Approximate values from a learned model for materials that may not exist (not first-principles results)

| formula | space group | system | functional | remark | result |
|---|---|---|---|---|---|
| ordered Mg0.75Zn0.25O | I4/mmm, No. 139 | oxygen-site nitrogen (N_O), in the growth that favours it most | ML-r2SCAN with HSE06 band edges | further charges may be stable | formation energy with Fermi level in mid gap 2.38 eV |
| Ag6GeO4(SO4) | I41/amd, No. 141 | germanium-site antimony (Sb_Ge) | an ML model of the study of a defect (r2SCAN, against HSE06's band edges) | further charges may be stable | defect's formation energy in mid-gap, under the growth that favours it 1.60 eV |
| strontium yttrium sulfide (SrY2S4) | Pnma, No. 62 | sulfur-site barium (Ba_S), in the growth that favours it most | ML-r2SCAN with HSE06 band edges | further charges may be stable | formation energy with Fermi level in mid gap 2.18 eV |
| potassium titanium oxide (K2TiO3) | P1, No. 1 | potassium self-interstitial (K_i), in the growth that favours it most | ML-r2SCAN with HSE06 band edges | further charges may be stable | formation energy with Fermi level in mid gap -0.20 eV |
| ScVO4 | Imm2 | Sc vacancy, in the growth that favours it most | ML-r2SCAN with HSE06 band edges | further charges may be stable | formation energy with Fermi level in mid gap 3.89 eV |
| lanthanum silver tin selenide (LaAgSnSe3) | P21/m, No. 11 | selenium-site nitrogen (N_Se) | an ML model of the study of a defect (r2SCAN, against HSE06's band edges) | further charges may be stable | defect's formation energy in mid-gap, under the growth that favours it 2.45 eV |
| CuZn2InSe4 | I-42m | As on Se's site, in the growth that favours it most | ML-r2SCAN with HSE06 band edges | further charges may be stable | formation energy with Fermi level in mid gap 0.84 eV |
| Cd7ZnO8 | R-3 | interstitial H | an ML model of the study of a defect (r2SCAN+rVV10, against HSE06's band edges) | further charges may be stable | defect's formation energy in mid-gap, under the growth that favours it -0.57 eV |